ML estimates for materials that may not exist:

formula, symmetry, theory, result
Ca6VPt22, Fm-3m, ML-r2SCAN, abs((N_↑ − N_↓)/(N_↑ + N_↓)) at E_F 0.9 %
CaGa2Al2, I4/mmm, ML-r2SCAN, interband part of Im ε(ω) at a photon energy of 3 eV 24.8